Surrogate-model predictions

1. Fm-3m LiBr(100) on R-3m Bi2Te3(0001): estimated r2SCAN+rVV10 work per unit area to separate the interface into two free surfaces 0.23 J/m²
2. bcc Na (110) grown on cubic SrPd$_{2}$ (100): estimated r2SCAN+rVV10 work per unit area to separate the interface into two free surfaces 1.18 J/m²
3. tetragonal V$_{3}$B$_{2}$ (201) grown on cubic LaMg (110): estimated r2SCAN+rVV10 work per unit area to separate the interface into two free surfaces 3.03 J/m²
4. hexagonal Re (0001) grown on orthorhombic Li$_{2}$PdO$_{2}$ (001): estimated r2SCAN+rVV10 (remark: this method failed a lab check: work of separation) work per unit area to separate the interface into two free surfaces 1.06 J/m²
5. Sn (100) coating on Ti-terminated Ti$_{2}$SnC (0001): estimated r2SCAN+rVV10 (remark: this method has passed no lab check, and failed one on pairs that react) reversible work per unit area to separate the interface into two free surfaces 3.44 J/m²
6. Co (0001) coating on Sc-terminated ScB$_{2}$ (11$\bar{2}$1): estimated r2SCAN+rVV10 (remark: this method has passed no lab check, and failed one on pairs that react) reversible work per unit area to separate the interface into two free surfaces 2.76 J/m²
7. tetragonal NbPd$_{3}$ (101) grown on tetragonal Sn (100): estimated r2SCAN+rVV10 work per unit area to separate the interface into two free surfaces 2.94 J/m²
8. P6/mmm YSi2(11-20) on R-3m MoB2(01-12): estimated r2SCAN+rVV10 work per unit area to separate the interface into two free surfaces 2.87 J/m²
9. I41/amd Sn(101) on Fm-3m DyH2(111): estimated r2SCAN+rVV10 work per unit area to separate the interface into two free surfaces 1.37 J/m²
10. Ca (001) coating on baddeleyite-type ZrO$_{2}$ ($\bar{1}$11): estimated r2SCAN+rVV10 (remark: this method failed a lab check: a work of adhesion's change between two substrates) reversible work per unit area to separate the interface into two free surfaces 1.31 J/m²
11. cubic NiMnSb (100) grown on tetragonal NbP (001): estimated r2SCAN+rVV10 work per unit area to separate the interface into two free surfaces 3.67 J/m²
12. B2 TbMg (111) grown on antifluorite Rh$_{2}$P (111): estimated r2SCAN+rVV10 work per unit area to separate the interface into two free surfaces 3.18 J/m²